## PtRhLi₂ (F-43m, #216), neutral missing rhodium atom (VRh), Rh-rich limit
ML-r²SCAN results
formation energy: 0.64 eV

## Tb3Zn4Co (P21/c)
ML-r²SCAN results
modulus of rigidity (G): 26.6 GPa